At the ML-r2SCAN+rVV10 with HSE06 band edges level, CuZn(110) on Si3N4(0001) (α-silicon nitride structure) shows a Schottky barrier Φn of 3.96 eV.

At the ML-r2SCAN and r2SCAN+rVV10 level, Ra2SrSe3 (radium strontium selenide) in C2/c, No. 15 shows an optical dielectric constant of 4.77.

At the ML-r2SCAN level, Ba1 Cr2 Mg3 O15 Pa2 in P4/mmm, No. 123 shows a hole eff. mass of 2.34 m0.

At the ML model of the study of adsorption in HSE06+D4 (starting from r2SCAN's structures) level, the (112) surface plane of Ag-Fe compound AgFe2 in I4/mmm, No. 139 shows a HSE06+D4 adsorption energy of hydrogen of -0.70 eV.